Estimated by a model fitted to DFT

formula & system & theory & result \\
\hline
silicon & Cr interstitial, q = +1 & ML-r2SCAN & migration energy 0.73 eV \\
bixbyite Sc2O3 & +2 state of diffusing Cu interstitials & ML-predicted HSE06 & long-range migration barrier 1.13 eV \\